{"compound": "Ta2SbF13", "space_group": "I4mm", "method": "ML-r2SCAN+rVV10", "cohesive energy [eV/atom]": 5.13}
{"compound": "YTeGe2", "space_group": "Cmcm", "method": "ML-r2SCAN", "cohesive energy [eV/atom]": 4.26}